Source of all values: a machine-learned model estimating the named method's output, not calculations or measurements. Some random noise has been added.

The relaxed work of adhesion that ML-r²SCAN+rVV10 assigns to the Pd(111)/Zr-ended aluminium diboride-structured ZrB2(0001) stack with an amount of C equivalent to 1/4 ML between the layers (remark: this method has passed no lab check, and failed one on pairs that react) is about 5.2 J/m².
The predicted interface segregation energy (referenced to the dopant inside the semiconductor, negative if the best interface site attracts it) for the H_i defect placed at the Hf3Si2-on-Si(111) interface (remark: an idealized interface), using ML-r2SCAN, is about -1.5 eV.
The short answer is that the ML-HSE06 binding energy (positive if they attract) (between neutral defects) for the Bi_O-Na_Hf associate in monoclinic HfO2 (P21/c) is 6.1 eV.
We consider an overlayer of TiAl(101) on HfO2(001) (tetragonal zirconia type) with an amount of C equivalent to 0.42 ML at the buried interface (remark: not checked against measurements), for which the ML-r2SCAN film-substrate work of separation (including relaxation, with the impurity remaining on the surface where it is more stable) is 1.65 J/m².
ML-r2SCAN best-site segregation energy (interface minus semiconductor interior) for the Cl interstitial located at the Si(001)/Er (hcp) boundary (remark: an idealized interface): about -5.7 eV.
Turning to the first-neighbour pair formed by a single S adatom and substitutional Na on the Te site in monolayer MoTe2 (remark: all defects neutral), the ML-HSE06 defect-pair binding energy amounts to 4.0 eV.
With exchange and correlation described by ML-HSE06, the binding energy E_b (positive means attraction) for neutral defects for a complex of oxygen-site silicon and a vanadium interstitial defect in fluorite cerium dioxide is about 1.5 eV.
Modelling a nearest-neighbor Sc_i–Ta_i pair in alpha-gallium nitride with ML-HSE06, one finds that the binding energy (neutral defects, positive if bound) is 0.9 eV.
The E_b (neutral defects, > 0 is attractive) that ML-HSE06 assigns to the Cu_i–S_i complex in zinc-blende SiGe (F-43m, an ordered alloy) is about 1.1 eV.
Note that the ML-r2SCAN interface segregation energy for the amorphous HfSiO4/Si(001) interface with an extra O atom between lattice sites (remark: an idealized interface; a learned potential made the glass) is about -1.43 eV.
If you need the binding energy of the added interstitial for the complex formed when a single Li interstitial joins the Bi3V complex in α-Ge (remark: all defects neutral), ML-HSE06 gives about 0.8 eV.
For the work of separation (relaxed, with the impurity staying on whichever surface gives the lower energy) of Sr(111) bonded to TaN-ended ε-Fe2N-structured Ta2N(-12-11) with H at a coverage of 1.86 ML in between (remark: this method has passed no lab check, and failed one on pairs that react), ML-r²SCAN+rVV10 yields 1.5 J/m².
The table lists the ML-r²SCAN+rVV10 relaxed separation work for the CuAu(101)/SiC(10-10) (4H type) junction incorporating H at 0.25 monolayer coverage (remark: this method failed its lab check) as 1.3 J/m².
What does ML-r2SCAN give for the segregation energy of one Cr atom in an interstitial position at the TiAl3/Ge(111) interface (remark: an idealized interface)? -3.06 eV.
For an interstitial Pd atom where Ni2B meets Si(001) (remark: an idealized interface), the dopant segregation energy (best interface site relative to the semiconductor interior, negative if the interface is preferred) at the ML-r2SCAN level of theory is -1.50 eV.
Applied to $\mathrm{Na_{i}}$–$\mathrm{N_{O}}$ in IGZO (InGaZnO$_4$) (No. 10, an ordered alloy), ML-HSE06 gives the binding energy (positive if they attract) (between neutral defects) as 2.14 eV.
